Estimated by a model fitted to DFT

4H-SiC [P63mc], N on the C sublattice directly beside a single Cr interstitial / ML-predicted HSE06 / binding energy, neutral complex from neutral partners 1.27 eV
θ-Al2O3 [C2/m], nearest-neighbour configuration of Fe at an interstitial site and a single Cl atom replacing O / estimated HSE06 / binding energy (positive if they attract) (Cl_O(+1) + Fe_i(0) → Cl_O–Fe_i(+1)) 0.32 eV
o-HfO2 [Pca21], P_O-V_Hf complex / estimated HSE06 / pair binding energy at total charge -5 0.12 eV
AlN (aluminium nitride), carbon atom occupying a nitrogen lattice site complexed with a vanadium interstitial defect / ML-HSE06 / binding energy (positive if they attract) (C_N(-1) + vanadium_i(+2) → C_N–vanadium_i(+1)) 2.02 eV
α-quartz GeO2 [P3121], K on the Ge sublattice in the first coordination shell of a single Al atom replacing Ge / ML-predicted HSE06 / binding energy (positive if they attract) (between neutral defects) 1.9 eV
2H-MoS2, 1NN complex of W on the Mo sublattice with I on the S sublattice / ML-estimated HSE06 / binding energy of the neutral pair -0.04 eV
SiGe, ordered as zinc blende (the real alloy is random), empty Ge lattice site in the first coordination shell of one Ag atom in place of a host Ge atom / ML-HSE06 / charge-conserving binding energy for Ag_Ge(-1) + v_Ge(0) → Ag_Ge–v_Ge(-1) 1.61 eV
BN [F-43m], nearest-neighbor pair of a P_N substitution and Cl in place of one N atom / ML-predicted HSE06 / fixed-charge binding energy for Cl_N(+1) + P_N(0) → Cl_N–P_N(+1) 0.05 eV
bixbyite In2O3, Zr substituting for In in the first coordination shell of C on the In sublattice / surrogate HSE06 / Fermi-level-dependent binding energy at mid-gap 0.18 eV
silicon, nearest-neighbor pair of oxygen substituting for silicon and aluminum substituting for silicon / ML-HSE06 / binding energy for E_F pinned at the valence band's top 2.09 eV
rutile SnO2 [P42/mnm], first-neighbour pair formed by La substituting for Sn and the N_O substitutional defect / ML-predicted HSE06 / energy lowering upon pairing, La_Sn(-1) + N_O(+4) → La_Sn–N_O(+3) 2.25 eV
beta-Si3N4 [P63/m], Re substituting for Si in the first coordination shell of substitutional Ba on the Si site / ML-predicted HSE06 / binding energy (positive if they attract) (between neutral defects) 2.66 eV